Surrogate-model predictions

When a complex of boron substituting for carbon and interstitial chromium in diamond is calculated with ML-predicted HSE06, the association energy for B_C(-1) + Cr_i(0) → B_C–Cr_i(-1) is 0.57 eV. When interstitially diffusing Ga with charge +1 in α-quartz SiO2 is calculated with ML-predicted HSE06, the rate-limiting migration barrier is 0.33 eV. When one Ge atom in place of a host Zn atom in the first coordination shell of one Ga atom in place of a host Zn atom in wurtzite ZnO is calculated with ML-estimated HSE06, the binding energy (positive if they attract) (between neutral defects) is -0.02 eV. When the Be_B-Cr_i complex in cubic BAs is calculated with ML-predicted HSE06, the binding energy in the neutral charge state is 2.05 eV. When Ti on the Zr site beside As on the O site in zircon (ZrSiO4) is calculated with estimated HSE06 (remark: shallow levels aren't counted), the (-2/-3) level measured from the valence band maximum is 6.32 eV. When a nearest-neighbor pair of substitutional Sn on the Cd sublattice and Ag at a Cd site in zinc-blende CdTe [F-43m] is calculated with ML-HSE06 (remark: shallow levels aren't counted), the transition level above valence band (+1/-1) is 1.18 eV. When one Mo atom in place of a host Sc atom directly beside C occupying one O site in cubic Sc2O3 is calculated with surrogate HSE06 (remark: shallow levels aren't counted), the transition level above valence band (-2/-3) is 5.63 eV. When As migration by the vacancy mechanism in Si [Fd-3m] (diamond-cubic, on Si's site, paired with a vacancy of Si, charge +2) is calculated with ML-predicted r2SCAN, the migration barrier is 1.54 eV. When Mg on Si's site next to Ni on C's site in 4H-SiC [P63mc] is calculated with ML-estimated HSE06, the binding energy of the complex formed via Mg_Si(0) + Ni_C(+2) → Mg_Si–Ni_C(+2) is 3 eV. We ran ML-HSE06 on a Ni_i interstitial beside substitutional scandium on the tungsten sublattice in 2H-WS2 and found that its defect-pair binding energy for Sc_W(-1) + Ni_i(+1) → Sc_W–Ni_i(0) is 0.84 eV. When the Al_Ge-Cr_i complex in diamond-cubic Ge is calculated with surrogate HSE06, the complex binding energy, Al_Ge(-1) + Cr_i(+2) → Al_Ge–Cr_i(+1) is 0.88 eV. When a H interstitial beside a Hf atom occupying a Ga site in ZB GaAs is calculated with ML-HSE06, the neutral complex dissociation energy is 1.74 eV. When S migration by the interstitial mechanism in GaP [F-43m] (zinc-blende, charge +1) is calculated with ML-r2SCAN, the diffusion barrier is 1.24 eV. We ran surrogate HSE06 on fluorine at an oxygen site paired with tungsten on the silicon site in orthorhombic Si2N2O and found that its pair binding energy at total charge +1 is 1.21 eV. We ran ML-estimated HSE06 on Mg on Ga's site next to interstitial H in zinc-blende GaSb and found that its E_B (neutral) is 1.26 eV. When the nearest-neighbour pair of one Y atom in place of a host Zr atom and a single I atom replacing O in monoclinic ZrO2 [P21/c] is calculated with ML-estimated HSE06, the pair binding energy (I_O(-1) + Y_Zr(-1) → I_O–Y_Zr(-2)) is 0.3 eV. We ran ML-HSE06 on the Re_Al-O_i pair in zinc-blende AlAs [F-43m] and found that its complex binding energy with E_F at the valence band's top is 0.21 eV. We ran estimated HSE06 on Mg on Ga's site next to a vacancy of N in wurtzite GaN [P63mc] (remark: shallow levels aren't counted) and found that its transition level for +2/0 relative to the VBM is 0.77 eV. We ran ML-HSE06 on one Ni atom in an interstitial position next to one Fe atom in place of a host In atom in CuAu-type InGaAs2 (an ordered alloy) and found that its association energy for Fe_In(0) + Ni_i(0) → Fe_In–Ni_i(0) is 0.42 eV. We ran ML-predicted HSE06 on Sn in place of one Al atom paired with a W atom occupying an Al site in wurtzite AlN and found that its binding energy (positive if they attract) (Sn_Al(+1) + W_Al(+3) → Sn_Al–W_Al(+4)) is -1.67 eV. We ran ML-estimated HSE06 on one C atom in place of a host N atom adjacent to one Mg atom in place of a host Si atom in beta-Si3N4 and found that its charge-conserving binding energy for C_N(+1) + Mg_Si(-1) → C_N–Mg_Si(0) is 1.28 eV. When a nearest-neighbor pair of a Li_i interstitial and nitrogen on the sulfur site in 2H-MoS2 [P63/mmc] is calculated with estimated HSE06, the complex binding energy for total charge 0 is 0.88 eV. When Ca occupying one In site adjacent to Mo occupying one In site in bixbyite In2O3 is calculated with surrogate HSE06, the binding energy of the +1 complex is 0.97 eV. When Na on the Hf sublattice next to substitutional Se on the O site in HfZrO4 [Pc] (an ordered alloy) is calculated with ML-HSE06, the binding energy with pair and constituents neutral is 3.41 eV. We ran ML-predicted HSE06 on B on Mg's site next to Zn on Mg's site in rock-salt MgO (remark: shallow levels aren't counted) and found that its charge transition level (-1/-2) below the conduction band minimum is 0.32 eV. We ran ML-estimated HSE06 on the V_Hf-Cu_i pair in monoclinic HfO2 [P21/c] and found that its complex binding energy, v_Hf(0) + Cu_i(+2) → v_Hf–Cu_i(+2) is 1.86 eV. When the +1 state of Ga in interstitial configuration in CaF2 [Fm-3m] (fluorite-type) is calculated with surrogate r2SCAN, the activation energy for migration is 1.11 eV. When the Be-on-Sr substitution next to the I-on-O substitution in tetragonal SrTiO3 [I4/mcm] is calculated with estimated HSE06, the binding energy at E_F = the conduction band's bottom is 0.97 eV. When an extra Fe atom between lattice sites paired with a single B atom replacing Si at nearest-neighbour distance in SiGe, ordered as zinc blende (the real alloy is random) is calculated with ML-predicted HSE06, the binding energy (positive if they attract) (between neutral defects) is 1.04 eV. When Li on Ge's site next to interstitial Cu in rutile GeO2 [P42/mnm] is calculated with surrogate HSE06, the defect-pair binding energy for Li_Ge(-3) + Cu_i(+2) → Li_Ge–Cu_i(-1) is 3.76 eV. We ran surrogate HSE06 on a Ti_Y substitution beside germanium replacing an yttrium atom in bixbyite Y2O3 (remark: shallow levels aren't counted) and found that its transition level above valence band (-2/-3) is 5.22 eV. We ran ML-HSE06 on the C_O-Se_O complex in α-Al2O3 and found that its energy released by the reaction C_O(-2) + Se_O(0) → C_O–Se_O(-2) is 0.75 eV.